PrMg2Zn2Si3Ru in P4/nmm; ML-GGA-PBEsol; intrinsic resistivity at 300 K: 27 μΩ cm
GaMo$_{4}$C$_{3}$ in P6$_{3}$/mmc; ML-r²SCAN; intrinsic resistivity at 300 K: 52 μΩ cm
FePdCu$_{2}$ in P$\bar{3}$m1; ML-r²SCAN; intrinsic resistivity at 300 K: 5 μΩ cm
B1 GdAs; ML-r²SCAN; intrinsic resistivity at 300 K: 35 μΩ cm
Sn$_{2}$PdLa in R3m; ML-PBEsol+SOC; intrinsic resistivity at 300 K: 40 μΩ cm
Al$_{2}$GaPd$_{2}$ in P$\bar{3}$m1; ML-r²SCAN; intrinsic resistivity at 300 K: 7 μΩ cm
Al$_{4}$Be$_{16}$Ni$_{3}$Fe in P$\bar{4}$3m; ML-r²SCAN; intrinsic resistivity at 300 K: 23 μΩ cm
Zr$_{4}$HfN$_{6}$ in C2; ML-r²SCAN; intrinsic resistivity at 300 K: 48 μΩ cm
Y$_{4}$Te$_{2}$Se$_{3}$ in P$\bar{3}$m1; ML-r²SCAN; intrinsic resistivity at 300 K: 95 μΩ cm
BeCo$_{3}$Si$_{4}$ in I$\bar{4}$m2; ML-r²SCAN; intrinsic resistivity at 300 K: 16 μΩ cm
La$_{2}$PN$_{4}$ in Pnma; ML-GGA-PBEsol; intrinsic resistivity at 300 K: 113 μΩ cm
GeSbTe$_{3}$ in R3m; ML-r²SCAN; intrinsic resistivity at 300 K: 51 μΩ cm
Sr$_{2}$N in R$\bar{3}$m; ML-GGA-PBEsol; intrinsic resistivity at 300 K: 12 μΩ cm
Mn3Zn12GaNi9 in P3m1; ML-PBEsol+SOC; intrinsic resistivity at 300 K: 19 μΩ cm
Co$_{3}$Ga$_{18}$AlSc$_{4}$ in P6$_{3}$mc; ML-r²SCAN; intrinsic resistivity at 300 K: 42 μΩ cm
BeFeScB$_{6}$ in R3m; ML-r²SCAN; intrinsic resistivity at 300 K: 37 μΩ cm
Ga$_{3}$Ag in R$\bar{3}$m; ML-GGA-PBEsol; intrinsic resistivity at 300 K: 10 μΩ cm
Pd$_{17}$Ba$_{2}$ in R$\bar{3}$m; ML-r²SCAN; intrinsic resistivity at 300 K: 56 μΩ cm
Zn$_{3}$CuPd in P3m1; ML-r²SCAN; intrinsic resistivity at 300 K: 8 μΩ cm
Y3Pd6Al2 in R3; ML-r²SCAN; intrinsic resistivity at 300 K: 58 μΩ cm
ZrSi$_{12}$ in Fm$\bar{3}$m; ML-r²SCAN; intrinsic resistivity at 300 K: 41 μΩ cm
Cu$_{4}$YBa$_{4}$Ge$_{5}$ in Cmmm; ML-r²SCAN; intrinsic resistivity at 300 K: 65 μΩ cm
Zr2ZnAs in P4/nmm; ML-PBEsol+SOC; intrinsic resistivity at 300 K: 38 μΩ cm
Ca$_{3}$As$_{2}$Sb in P6$_{3}$/mmc; ML-r²SCAN; intrinsic resistivity at 300 K: 48 μΩ cm
Lu3InSn9O7 in P3m1; ML-r²SCAN; intrinsic resistivity at 300 K: 32 μΩ cm
Cu$_{3}$Rh$_{8}$ in R$\bar{3}$m; ML-r²SCAN; intrinsic resistivity at 300 K: 15 μΩ cm
KCo$_{2}$Cu$_{3}$As$_{2}$Pd$_{6}$ in I4/mmm; ML-r²SCAN; intrinsic resistivity at 300 K: 17 μΩ cm
Pt$_{12}$Cu$_{4}$ZnTa$_{3}$Sr$_{4}$ in P$\bar{6}$m2; ML-r²SCAN; intrinsic resistivity at 300 K: 32 μΩ cm
TlHf$_{2}$C in P6$_{3}$/mmc; ML-r²SCAN; intrinsic resistivity at 300 K: 12 μΩ cm
Cr2W10N13 in Cm; ML-r²SCAN; intrinsic resistivity at 300 K: 59 μΩ cm
PbPd$_{2}$La in Fm$\bar{3}$m; ML-r²SCAN; intrinsic resistivity at 300 K: 97 μΩ cm
PaCeSbTe$_{9}$ in Imm2; ML-GGA-PBEsol; intrinsic resistivity at 300 K: 102 μΩ cm